# A fitted model's guesses for materials that may not exist

ML-r2SCAN run on MgSc2Zn8 (space group I4/mmm) finished: interband ε_2 at 1 eV = 45.0
ML-r2SCAN run on Ge2InPt7 (space group I4/mmm) finished: interband ε_2 at 1 eV = 41.8
ML-r2SCAN run on Ag5GaSn (space group C2/c) finished: interband ε_2 at 1 eV = 44.4
ML-r2SCAN run on GaO3RhZr (space group F-43m) finished: interband ε_2 at 1 eV = 4.85
ML-r2SCAN run on CMn23Nd6 (space group Fm-3m) finished: interband ε_2 at 1 eV = 37.7
ML-r2SCAN run on As2BiZr (space group C2/c) finished: interband ε_2 at 1 eV = 20.6
ML-r2SCAN run on AuGeSe2 (space group R-3m) finished: interband ε_2 at 1 eV = 8.3
ML-r2SCAN run on As4La3Zn2 (space group C2/m) finished: interband ε_2 at 1 eV = 5.8
ML-r²SCAN+U run on Sr3Mn2RhO9 (space group P-3m1) finished: interband ε_2 at 1 eV = 3.70
ML-r2SCAN run on Ga2Mn4RhSn (space group P4/mmm) finished: interband ε_2 at 1 eV = 33.2
ML-r2SCAN run on Co6GeNi (space group Fm-3m) finished: interband ε_2 at 1 eV = 43.3
ML-r2SCAN run on BaSi2Zn3 (space group C2/m) finished: interband ε_2 at 1 eV = 23.7
ML-r2SCAN run on Ca2Cu3NiSb6Sr (space group Cmm2) finished: interband ε_2 at 1 eV = 21.2
ML-r²SCAN+rVV10 run on SnGe2Te3 (space group P-3m1) finished: interband ε_2 at 1 eV = 62
ML-r2SCAN run on CaPt4Y (space group F-43m) finished: interband ε_2 at 1 eV = 34.9
ML-r2SCAN run on HoPSn (space group P-62m) finished: interband ε_2 at 1 eV = 20.0